# A fitted model's guesses for materials that may not exist

We ran ML-HSE on the lanthanum scandium sulfide LaSc3S6 in P2_1/m and found that its predicted VBM–CBM gap is 1.57 eV.

We ran ML-HSE on a Li(Hg) center in mercury zinc selenide HgZnSe2 in Pmn2_1 (remark: further charges may be stable) and found that its (+/0) donor level above the valence band is 0.01 eV.